Output of a DFT surrogate for materials that may not exist (not simulated directly).

Zr₃Fe₂In₃ in #189
functional: ML-r2SCAN meta-GGA
plasma energy ħω_p: 3.13 eV

Ni₉AlAs₂ in #123, Alᵢ migration, path: the easiest
functional: ML-r²SCAN on a learned potential's paths
migration barrier: 1.26 eV

ScNiGa3 in Pnma
functional: ML-r2SCAN meta-GGA
modulus of elasticity in shear: 53 GPa

Na4MoO4 in I-4
functional: ML-TASK
predicted band gap: 1.93 eV

SrSnO₃/BiScO₃ grown on AgNbO₃(001)
functional: an ML model of a dielectric-dependent hybrid + SOC
remark: this method failed a lab check
valence band step from BiScO₃ to SrSnO₃: -1.66 eV

Ba₄TiSn₃Se₃O₉ in #139, vacancy-mediated O self-diffusion, ion charge: -2, path: the easiest
functional: ML-r²SCAN on a learned potential's paths
migration barrier: 0.75 eV

Mg3Al4V3FeRu in P63/mmc
functional: ML-r2SCAN meta-GGA
formation energy: -0.18 eV per atom

In₀.₁₂₅Al₀.₄₃₇₅Ga₀.₄₃₇₅Sb/Al₀.₆₈₇₅Ga₀.₃₁₂₅As₀.₁₈₇₅Sb₀.₈₁₂₅ grown on InAs(001)
functional: ML-HSE06 + SOC
remark: this method failed a lab check
conduction band step from In₀.₁₂₅Al₀.₄₃₇₅Ga₀.₄₃₇₅Sb to Al₀.₆₈₇₅Ga₀.₃₁₂₅As₀.₁₈₇₅Sb₀.₈₁₂₅: 0.03 eV